Estimates for ideal, clean interfaces

{"compound": "cubic TiC(100) grown on β-DyH2(111)", "method": "ML-predicted r²SCAN+rVV10", "work of separation [J/m²]": 2.1}